Values estimated by a neural network for known or invented materials

[ML-r²SCAN+rVV10 with HSE06 band edges] B₆P(101̄1) on a MgSiN₂(010) substrate: Ev(B₆P) - Ev(MgSiN₂) = 1.45 eV
[ML-HSE06+SOC] Si0.875Ge0.03125Sn0.09375/Ge0.9375Sn0.0625 on Si0.875Ge0.125(001) (remark: this method failed a lab check): Ec(Ge₀.₉₃₇₅Sn₀.₀₆₂₅) - Ec(Si₀.₈₇₅Ge₀.₀₃₁₂₅Sn₀.₀₉₃₇₅) = 0.35 eV